A fitted model's guesses for known or invented materials

We ran ML-r²SCAN + SOC on Li3Nb6AgH2O12 in P212121 and found that its spin-splitting energy ΔE (CB) is 0.2 meV. When CsSc(CO$_{3}$)$_{2}$ in C2/c is calculated with ML-r²SCAN + SOC, the spin-splitting energy ΔE (CB) is 0.0 meV.